Values estimated by a neural network for real and hypothetical materials

When Sr3AlN3 (P21/c) is calculated with ML-r2SCAN (remark: without LO-TO splitting), the highest optical phonon frequency at Γ is 660 cm-1.